Surrogate-model predictions for materials that may not exist:

We ran ML-r2SCAN meta-GGA on BaCuFeO3 in Ima2 and found that its bulk modulus is 87 GPa. When monoclinic As3 Re2 in C2/m is calculated with ML-r2SCAN meta-GGA, the bulk modulus is 160 GPa. We ran ML-r2SCAN+U on orthorhombic Na1 Ni3 O9 Sc2 in P212121 and found that its bulk modulus is 169 GPa. We ran ML-r2SCAN meta-GGA on tetragonal Na1 Pd2 Si2 in I4/mmm and found that its bulk modulus is 99 GPa. We ran ML-r2SCAN meta-GGA on YRh(BO3)2 in R32 and found that its bulk modulus is 179 GPa. When triclinic Ga4 Li4 Mo1 Nb4 O25 Ti2 in P1 is calculated with ML-r2SCAN meta-GGA, the bulk modulus is 148 GPa. We ran ML-r2SCAN meta-GGA on hexagonal Al6 Ta1 Th2 in P6/mmm and found that its bulk modulus is 106 GPa. We ran ML-r2SCAN meta-GGA on Mn3Pt in P4/mmm and found that its bulk modulus is 125 GPa. We ran ML-r2SCAN+rVV10 on orthorhombic Al12 Ge3 Sb4 Se8 Si1 Y4 in Cmmm and found that its bulk modulus is 61 GPa. We ran ML-r2SCAN meta-GGA on tetragonal In1 Pt1 Ru1 Zr1 in I-4m2 and found that its bulk modulus is 192 GPa. We ran ML-r2SCAN meta-GGA on LaCa3Cu in P63/mmc and found that its bulk modulus is 22.4 GPa. We ran ML-r2SCAN meta-GGA on tetragonal Co4 In3 Pd2 Zr3 in I4/mmm and found that its bulk modulus is 140 GPa.